Estimated by a model fitted to DFT

* Fm-3m VN(100) on Pm-3m LuMg(110): ML-r2SCAN+rVV10 work of separation 2.55 J/m²